Estimated by a model fitted to DFT

* Li2ZrF6 (10-10) (P-31m) covered by Na2PtO2 (001) (Immm): estimated r²SCAN+rVV10 work of separation 0.68 J m-2
* Pm-3m ZrIr3(100) on Pm-3m TlCl(110): estimated r²SCAN+rVV10 (remark: this method failed a lab check: work of separation) work of separation 1.31 J m-2